Learned estimates of DFT results for possibly hypothetical materials (not first-principles results).

Calculations on the (210) surface of TlNbSe3 [P212121] with ML-r2SCAN+rVV10 yield an IP of 5.57 eV. Calculations on the Y2MoO5(121) surface [P4/m] with ML-r2SCAN yield an IP of 4.51 eV. Calculations on the Ga5As3Te3(010) surface [Pna2_1] with ML-r2SCAN+rVV10 yield an IP of 5.06 eV. Calculations on the Nb3TeCl7(10-12) surface [P-3m1] with ML-r2SCAN+rVV10 yield an IP of 5.45 eV. With ML-r2SCAN, we obtain for the Gd2YH3O3(112) surface [Imm2] an IP of 5.20 eV. Calculations on the Tl2ZrNb2WO11(01-1) surface [P-1] with ML-r2SCAN yield an IP of 6.64 eV. Calculations on the AgInSnSe4(100) surface [I-4] with ML-r2SCAN+rVV10 yield an IP of 6.00 eV. Calculations on the Hf3O3N2(101) surface [C2/c] with ML-r2SCAN yield an IP of 5.57 eV. Calculations on the Rb3VS4(110) surface [I-43m] with ML-r2SCAN+rVV10 yield an IP of 4.48 eV. With ML-r2SCAN+rVV10, we obtain for the AgMg2AsS4(001) surface [I-42m] an IP of 6.03 eV. With ML-r2SCAN, we obtain for the (100) surface of K2WO4 [C2/c] an IP of 5.51 eV. With ML-r2SCAN, we obtain for the C13H13NO3S(001) surface [P2_1] an IP of 5.54 eV. With ML-r2SCAN+rVV10, we obtain for the (102) surface of Mg2SO [I-42d] an IP of 5.81 eV. Calculations on the SrTm2S4(010) surface [Cmcm] with ML-r2SCAN (remark: 4f levels left out) yield an IP of 5.49 eV. Calculations on the Nd2Mg2Al2SiGeTe4(1-11) surface [P1] with ML-r2SCAN (remark: 4f levels left out) yield an IP of 4.50 eV. With ML-r2SCAN+rVV10, we obtain for the (010) face of cesium tetrathiotungstate (Cs2WS4) [Pnma] an IP of 5.49 eV. With ML-r2SCAN+U, we obtain for the (0001) face of lanthanum hexaferrite (LaFe12O19) [P6_3/mmc] an IP of 4.50 eV. Calculations on the ScFeO3(121) surface [Pnma] with ML-r2SCAN yield an IP of 6.05 eV. With ML-r2SCAN+U, we obtain for the Sr2Y3Hf2ScS12(112) surface [P2_1/c] an IP of 5.89 eV. Calculations on the Al2MoO5(310) surface [Cmc2_1] with ML-PBEsol yield an IP of 5.25 eV. Calculations on the AlAsF6(0001) surface [R-3] with ML-r2SCAN+rVV10 yield an IP of 8.10 eV. Calculations on the Nb3Mo18Tc4S47(01-11) surface [P3] with ML-r2SCAN+rVV10 yield an IP of 5.33 eV. With ML-r2SCAN+rVV10, we obtain for the KTaW6S14(11-21) surface [P-6] an IP of 4.79 eV. With ML-r2SCAN, we obtain for the Li4MgO3(10-14) surface [R-3m] an IP of 4.40 eV.